Properties predicted by machine learning for materials that may not exist (not first-principles results)

Calculations on B2FeMg2S6 [P1, #1] (calculated at 300 K) with ML-r2SCAN+U yield a coherence contribution to lattice thermal conductivity in percent of 5.
Calculations on BaGa2O10Si3 [P21/m, #11] (calculated at 300 K) with ML-r²SCAN yield a coherence contribution to lattice thermal conductivity in percent of 10.